Surrogate-model predictions

[ML-predicted r²SCAN+rVV10] TiC(100) [Fm3̄m] on top of PtGeSe(010) [Pca2₁] (remark: this method failed a lab check: work of separation): work of separation = 0.83 J/m²
[ML-predicted r²SCAN+rVV10] Pd(100) [Fm3̄m] on top of ScB₂(101̄1) [P6/mmm]: work of separation = 4.01 J/m²
[ML-predicted r²SCAN+rVV10] I41/a SrMoO4(001) on I41/a CaZnF4(001): work of separation = 1.14 J/m²
[ML-predicted r²SCAN+rVV10] Ti₄O₅(001) [I4/m] on top of PdS(100) [P4₂/m] (remark: this method failed a lab check: work of separation): work of separation = 2.12 J/m²
[ML-predicted r²SCAN+rVV10] Pm(0001) [P6₃/mmc] on top of BeO₂H₂(001) [P2₁2₁2₁] (remark: this method failed a lab check: work of separation): work of separation = 0.88 J/m²
[ML-predicted r²SCAN+rVV10] V₃S(101) [I4̄2m] on top of VRh₃(111) [Pm3̄m]: work of separation = 4.11 J/m²
[ML-predicted r²SCAN+rVV10] Fm-3m Co2MnSi(111) on Fm-3m Ir(111): work of separation = 4.83 J/m²
[ML-predicted r²SCAN+rVV10] Pm-3m TmIn3(100) on R-3m TlSbTe2(10-14) (remark: this method failed a lab check: work of separation): work of separation = 1.34 J/m²
[ML-predicted r²SCAN+rVV10] Ar(110) [Fm3̄m] on top of LaAlO₃(0001) [R3̄c]: work of separation = 0.16 J/m²
[ML-predicted r²SCAN+rVV10] Fm-3m Co2FeAl(111) on Fm-3m Rh(111): work of separation = 4.74 J/m²
[ML-predicted r²SCAN+rVV10] Al₄CO₄(110) [Cmc2₁] on top of CaSb₂O₆(112̄0) [P3̄1m]: work of separation = 2.47 J/m²
[ML-predicted r²SCAN+rVV10] GaP(110) [F4̄3m] on top of ZnSnP₂(100) [I4̄2d]: work of separation = 0.85 J/m²
[ML-predicted r²SCAN+rVV10] P63/mmc C(0001) on I4/mmm Nd2O2Te(103) (remark: this method failed a lab check: work of separation): work of separation = 0.26 J/m²
[ML-predicted r²SCAN+rVV10] NaCl(100) [Fm3̄m] on top of Al₄C₃(0001) [R3̄m]: work of separation = 0.34 J/m²
[ML-predicted r²SCAN+rVV10] PdCoO₂(0001) [R3̄m] on top of CrI₃(0001) [R3̄] (remark: this method failed a lab check: work of separation): work of separation = 1.56 J/m²
[ML-predicted r²SCAN+rVV10] Al₂O₃(011̄2) [R3̄c] on top of ZnPtF₆(123̄2) [R3̄]: work of separation = 1.54 J/m²